Output of a DFT surrogate for real and hypothetical materials.

SrPdPt2O6 (space group Cmmm)
functional: ML-r²SCAN
conduction-band effective mass along c: 2.13 mₑ

Rb2TlCd2Br7 (space group I4/mmm)
functional: ML-r2SCAN+rVV10
conduction-band effective mass along c: 1.18 mₑ